Estimates for ideal, clean interfaces

film of Re(0001) on TiAl-terminated antiperovskite-structured Ti$_3$AlC(111) by estimated r2SCAN+rVV10 (remark: this method has passed no lab check, and failed one on pairs that react) → work of separation (WoS) 5.19 J/m^2